crystal  space group  method  density of electronic states at εF [per eV per atom]
monoclinic Sc12Co2Pt3Rh4  P2/m  ML-r2SCAN  0.468
La3Zr8Co4Si7  Cmmm  ML-r2SCAN  0.599
monoclinic Rb3CaCe2Se6  C2/m  ML-r2SCAN+rVV10  0.90
hexagonal ScAu3Zr3  P63/m  ML-r2SCAN  0.72
tetragonal Ti3Si  P42/n  ML-r2SCAN  0.76
orthorhombic La5Y4RuS10  Amm2  ML-r2SCAN  0.403
orthorhombic CaTi5Hg7  Imm2  ML-r2SCAN  0.503
SbV5Ir2  P-4m2  ML-r2SCAN  0.614